Machine-learning estimates, not calculations

zinc-blende BAs, migration of the chromium interstitial, charge state +1 by ML-predicted r2SCAN meta-GGA -> migration barrier 1.45 eV
In2O3 (space group Ia-3), Ta migration by the vacancy mechanism, bixbyite, on In's site, paired with a vacancy of In, charge -1 by ML-r2SCAN meta-GGA -> migration barrier 3.26 eV
α-quartz SiO$_{2}$, diffusion of oxygen-site tellurium via oxygen vacancies, charge state +2 by surrogate HSE06 hybrid DFT -> migration barrier 4.25 eV
Co (space group P63/mmc), Se migration by the vacancy mechanism, hcp, on Co's site, paired with a vacancy of Co by ML-predicted r2SCAN meta-GGA -> migration barrier 0.89 eV
SiC (space group P63mc), Nb migration by the vacancy mechanism, 4H, on Si's site, paired with a vacancy of Si, charge -1 by ML-r2SCAN meta-GGA -> migration barrier 4.49 eV
rhombohedral YOF, migration of the antimony interstitial, charge state +1 by estimated r2SCAN meta-GGA -> migration barrier 1.42 eV
rhombohedral TaLiO$_{3}$, migration of the ruthenium interstitial, charge state 0 by ML-predicted r2SCAN meta-GGA -> migration barrier 1.33 eV
orthorhombic YF$_{3}$, diffusion of fluorine-site iodine via fluorine vacancies, charge state -1 by surrogate HSE06 hybrid DFT -> migration barrier 2.4 eV